Estimated by a model fitted to DFT

monoclinic HfO2 in P21/c, Ti on Hf's site next to interstitial Hf / ML-predicted DFT-HSE06 (remark: shallow levels aren't counted) / ε(+/2+) − Ev 4.2 eV
alpha-Al2O3 in R-3c, Mg on Al's site next to P on O's site / ML-predicted DFT-HSE06 (remark: shallow levels aren't counted) / ε(5+/6+) − Ev 0.21 eV
4H-carborundum, nitrogen-chromium pair (N_{i}–Cr_{Si}) / ML-predicted DFT-HSE06 (remark: shallow levels aren't counted) / ε(+/2+) − Ev 0.09 eV